Learned estimates of DFT results for possibly hypothetical materials:

Calculations on an O dopant on a P site (O_P) in CdHoLiP2 (space group Cm) with ML-DFT-HSE06 (remark: further charges may be stable; 4f levels left out) yield a trap level Et − Ev (+/0) of 1.07 eV.

With ML-DD-RSH-CAM, we obtain for a Br dopant on a Se site (Br_Se) in SrTeSe2 (space group Pm) (remark: further charges may be stable) a trap level Et − Ev (+/0) of 0.97 eV.

With ML-r²SCAN+rVV10 with HSE06 band edges, we obtain for a Dy dopant on a Cd site (Dy_Cd) in ordered CdSe0.75Te0.25 (space group Pmn21) (remark: further charges may be stable; 4f levels left out) a trap level Et − Ev (+/0) of 1.47 eV.

Calculations on O vacancy in Y(NO3)3 (space group Cc) with ML-DFT-HSE06 (remark: further charges may be stable) yield a trap level Et − Ev (+/0) of 1.22 eV.